Estimates for ideal, clean interfaces

{"compound": "cubic KBr (100) on a tetragonal Y2Ge2O7 (001) substrate", "method": "surrogate r²SCAN+rVV10", "work per unit area to separate the interface into two free surfaces [J/m²]": 0.61}
{"compound": "rhombohedral LiRhO2 (0001) on a rhombohedral MgB9N (0001) substrate", "method": "surrogate r²SCAN+rVV10", "work per unit area to separate the interface into two free surfaces [J/m²]": 0.82}
{"compound": "hexagonal Hf2S (0001) on a trigonal CaMg2N2 (0001) substrate", "method": "surrogate r²SCAN+rVV10", "remark": "this method failed a lab check: work of separation", "work per unit area to separate the interface into two free surfaces [J/m²]": 2.16}
{"compound": "hexagonal La10Si8O3 (10-10) on a cubic PrPt2 (111) substrate", "method": "surrogate r²SCAN+rVV10", "work per unit area to separate the interface into two free surfaces [J/m²]": 2.61}